triclinic C17H21N [P-1] | ML-r2SCAN+rVV10 | predicted minimum vertical gap between the valence and conduction bands 3.58 eV
monoclinic Ca2V2O9 [C2/c] | ML-r2SCAN | predicted minimum vertical gap between the valence and conduction bands 2.53 eV
trigonal TiHfMgNa2N4 [P3m1] | ML-HSE06 | predicted minimum vertical gap between the valence and conduction bands 2.49 eV
monoclinic PaNaN2 [P2/m] | ML-HSE06 | predicted minimum vertical gap between the valence and conduction bands 3.19 eV
rhombohedral CrHo3O6 [R-3] | ML-r2SCAN+U (remark: 4f levels left out) | predicted minimum vertical gap between the valence and conduction bands 3.42 eV
LiPd(BF4)F2 [P1] | ML-r2SCAN | predicted minimum vertical gap between the valence and conduction bands 1.87 eV
monoclinic HfYSeNCl2 [C2/m] | ML-r2SCAN | predicted minimum vertical gap between the valence and conduction bands 2.12 eV
monoclinic Sc3SbS6 [C2/c] | ML-r2SCAN+rVV10 | predicted minimum vertical gap between the valence and conduction bands 1.70 eV
NaMg2F5 [Cmcm] | ML-r2SCAN | predicted minimum vertical gap between the valence and conduction bands 7.66 eV
monoclinic ZnNaBP2O8 [Cc] | ML-HSE06 | predicted minimum vertical gap between the valence and conduction bands 6.83 eV
SrPb4Cl10 [R-3m] | ML-r2SCAN+rVV10 | predicted minimum vertical gap between the valence and conduction bands 3.94 eV
C36H26P8 [P-1] | ML-HSE06 | predicted minimum vertical gap between the valence and conduction bands 3.39 eV
triclinic SbI2Cl [P-1] | ML-HSE06 | predicted minimum vertical gap between the valence and conduction bands 2.89 eV
triclinic WAgO4 [P-1] | ML-HSE06 | predicted minimum vertical gap between the valence and conduction bands 1.82 eV
orthorhombic BeLi2O2 [Ibam] | ML-r2SCAN | predicted minimum vertical gap between the valence and conduction bands 6.54 eV
orthorhombic InBiLa2S6 [Ibca] | ML-r2SCAN | predicted minimum vertical gap between the valence and conduction bands 1.70 eV
CsTaW8Se6S12 [P63/mmc] | ML-HSE06 | predicted minimum vertical gap between the valence and conduction bands 1.93 eV
ScAlTiS5 [C2/c] | ML-r2SCAN | predicted minimum vertical gap between the valence and conduction bands 0.81 eV
monoclinic La2TeO6 [Cc] | ML-r2SCAN+rVV10 | predicted minimum vertical gap between the valence and conduction bands 3.93 eV
orthorhombic CrSr5N4F2 [Amm2] | ML-HSE06 | predicted minimum vertical gap between the valence and conduction bands 1.64 eV
monoclinic HfTe2O8 [C2/c] | ML-r2SCAN | predicted minimum vertical gap between the valence and conduction bands 2.62 eV
monoclinic Hf3LiO4N3 [C2/c] | ML-HSE06 | predicted minimum vertical gap between the valence and conduction bands 3.81 eV
Os3RhI10O24 [P-1] | ML-r2SCAN | predicted minimum vertical gap between the valence and conduction bands 0.61 eV
triclinic C12H12Mo3SeSn [P-1] | ML-HSE06 | predicted minimum vertical gap between the valence and conduction bands 2.15 eV
triclinic TaGaBa4O8 [P-1] | ML-GW (G₀W₀@r2SCAN) | predicted minimum vertical gap between the valence and conduction bands 5.80 eV
trigonal Cr9Si2O18Te2H6B [P3] | ML-r2SCAN+U+rVV10 | predicted minimum vertical gap between the valence and conduction bands 2.16 eV
rhombohedral Ga2InCr9Na12O24 [R-3m] | ML-r2SCAN+U | predicted minimum vertical gap between the valence and conduction bands 3.27 eV
PTI (C2HN3) [P63/mcm] | ML-r2SCAN | predicted minimum vertical gap between the valence and conduction bands 3.54 eV
monoclinic HfInAuO5 [P21/c] | ML-HSE06 | predicted minimum vertical gap between the valence and conduction bands 3.24 eV
Fe2PbBr6Cl2 [P-3] | ML-r2SCAN+U+rVV10 | predicted minimum vertical gap between the valence and conduction bands 1.99 eV
cubic V3Zr22PO52 [F-43m] | ML-HSE06 | predicted minimum vertical gap between the valence and conduction bands 2.35 eV
monoclinic ordered LiBiTe0.5Se1.5 [Pm] | ML-r2SCAN+rVV10 | predicted minimum vertical gap between the valence and conduction bands 1.19 eV